Estimates, from a fitted model

# ML-estimated static dielectric constant; ML-estimated formation enthalpy [eV/atom]; ML-estimated bandgap [electron-volts]; ML-estimated highest zone-centre phonon frequency [THz]; ML-estimated mean atomic volume [Å^3]
Ba2Sr3Nb4S15 is 34.1, -1.65, 1.6, 13, 23.6
BaErGaO4 is 15.1, -3.17, 5.0, 22, 14.78
SrLa2SnO6 is 19.5, -3.17, 4.4, 19, 15.03
Sm6BiAgS11 is 23.5, -1.87, 1.8, 10, 22.7
Lu0.95Sc0.05Cl3 is 6.2, -2.54, 6.3, 9.7, 29.1
Ge0.91Sn0.09Te is 101, -0.22, 0.63, 4.6, 27.7
MgF1.96H0.04 is 5.3, -3.85, 12.1, 19, 10.73
Rb2Y7H5O14 (P2_1/c) is 12.6, -2.98, 5.6, 60, 13.13